Estimates, from a fitted model

Columns: ML-estimated optical refractive index; ML-estimated incompressibility [GPa]; ML-estimated band gap [electron volts]; ML-estimated Debye temperature [K]; ML-estimated Young's modulus [gigapascals]
K3Li3Ga2F12 (Ia-3d): 1.38 43 8.85 380 57
Sc<sub>6</sub>Zn<sub>7</sub>GeSe<sub>18</sub>: 2.81 52 1.62 250 66
Zn<sub>0.2505</sub>Be<sub>0.7515</sub>Te<sub>0.97</sub>Sb<sub>0.028</sub>: 2.70 59 2.56 300 90
BeIn2O4: 1.98 180 3.60 490 200
KAlBr<sub>4</sub> (potassium tetrabromoaluminate): 1.64 10 5.75 130 13
SrMg(CO3)2: 1.63 80 6.78 490 100
Na2Fe2S3O12: 1.61 53 3.40 450 78
Zn<sub>2</sub>Cu(PO<sub>4</sub>)<sub>2</sub>: 1.72 77 3.16 430 100
Cs2Hf3OF12: 1.54 52 7.90 250 64
Cs<sub>5</sub>Li<sub>6</sub>PdCl<sub>15</sub>: 1.61 15 2.41 170 17
Li<sub>6</sub>In<sub>21</sub>Se<sub>34</sub>Cl: 2.58 30 2.01 190 38
H12K2MnO14P2: 1.54 28 2.82 350 32
BeAlGeHO<sub>5</sub>: 1.71 140 6.38 710 220
Zn<sub>2</sub>PbO<sub>4</sub>: 2.29 160 2.12 340 120
Hg<sub>3</sub>NaS<sub>2</sub>: 2.81 26 1.66 130 29
Y<sub>2</sub>Ti<sub>3</sub>CaO<sub>10</sub>: 2.29 180 3.37 610 250